Provenance: each value below was estimated by a machine-learned model emulating the named method, and none was calculated or measured. Some random noise has been added.

We consider the Ru_In-Cl_i complex in bixbyite indium oxide, for which the estimated HSE06 Eb for neutral defects (isolated defects minus complex) is 1.36 eV.
In the case of Nb on Al's site next to Se on As's site in zinc-blende AlAs (F-43m), the binding energy (positive = bound) for neutral defects from estimated HSE06 is 0.1 eV.
If estimated HSE06 is used for a S-site vacancy neighboring a Sn atom occupying a Zn lattice site in zinc-blende ZnS (F-43m, no. 216), the resulting binding energy of the complex for neutral defects (positive if bound) is 2.6 eV.
For the Cr_{i}-Fe_{i} associate in wurtzite zinc(II) oxide (#186), estimated HSE06 gives the E_bind (neutral pair from neutral constituents, positive means attraction) as 1.71 eV.
System: Ni at an interstitial site neighboring W at an interstitial site in θ-Al2O3; functional: estimated HSE06; binding energy (neutral pair from neutral constituents, energy cost of separating the pair): about 1.2 eV.
For Br substituting for O paired with interstitial F in rutile germanium(IV) oxide, we find the estimated HSE06 E_bind (neutral pair from neutral constituents, isolated defects minus complex) to be 2.7 eV.
For an added Li atom on top of the layer and As occupying one S site side by side in 1L MoS<sub>2</sub>, the pair binding energy (neutral charge states, negative if unbound) expected from estimated HSE06 is 1.8 eV.
